A Se-site vacancy (V<sub>Se</sub>) in Cu<sub>2</sub>ZrTe<sub>2</sub>Se in C2/m was studied in ML-r2SCAN+rVV10 with HSE06 band edges (remark: further charges may be stable), where its (0/−) CTL above the VBM equals 0.61 eV.

In at the Ga position (In<sub>Ga</sub>) in GaAlO<sub>3</sub> in C2/m was studied in ML-r2SCAN with HSE06 band edges (remark: further charges may be stable), where its (0/−) CTL above the VBM equals 5.38 eV.

Within ML-r2SCAN with HSE06 band edges, Ti vacancy in HfTiO4 in P-1 (remark: further charges may be stable) is found to have a (0/−) CTL above the VBM of 1.81 eV.

P at the Se position (P<sub>Se</sub>) in ordered GeTe<sub>0.5</sub>Se<sub>0.5</sub> in P2<sub>1</sub>/m was studied in ML-r2SCAN with HSE06 band edges (remark: further charges may be stable), where its (0/−) CTL above the VBM equals 0.00 eV.

Al at the Ti position (Al<sub>Ti</sub>) in TiO<sub>2</sub> in P2<sub>1</sub>/c was studied in ML-r2SCAN with HSE06 band edges (remark: further charges may be stable), where its (0/−) CTL above the VBM equals 0.60 eV.

Pb at the Bi position (Pb<sub>Bi</sub>) in Bi<sub>2</sub>OS<sub>2</sub> in P4/nmm was studied in ML-r2SCAN+rVV10 with HSE06 band edges (remark: further charges may be stable), where its (0/−) CTL above the VBM equals 0.04 eV.

Sr vacancy in SrMgGe in Pnma was studied in ML-HSE06 (remark: further charges may be stable), where its (0/−) CTL above the VBM equals 0.00 eV.

In on W's site in In2W3O12 in Pbcn was studied in ML-r2SCAN with HSE06 band edges (remark: further charges may be stable), where its (0/−) CTL above the VBM equals 3.05 eV.

Interstitial F in Pb2TcF8 in C2/m was studied in ML-HSE06 (remark: further charges may be stable), where its (0/−) CTL above the VBM equals 1.18 eV.

Sc at the O position (Sc<sub>O</sub>) in KCrO<sub>3</sub>(IO<sub>3</sub>) in P2<sub>1</sub>/c was studied in ML-HSE06 (remark: further charges may be stable), where its (0/−) CTL above the VBM equals 2.92 eV.

An Ag-site vacancy (V<sub>Ag</sub>) in Ag<sub>2</sub>HgSiSe<sub>4</sub> in Pmn2<sub>1</sub> was studied in ML-DD-RSH-CAM (remark: further charges may be stable), where its (0/−) CTL above the VBM equals 0.04 eV.

V_K in monoclinic RbK₃Zn₂Sn₂ in Pm, monoclinic was studied in ML-HSE06 (remark: further charges may be stable), where its (0/−) CTL above the VBM equals 0.11 eV.